| crystal | space group | method | predicted E_gap [eV] |
|---|---|---|---|
| Ga₆La₄₀Ni₅Zn₄ | C2/m, No. 12 | ML-DFT-r2SCAN | 0.00 |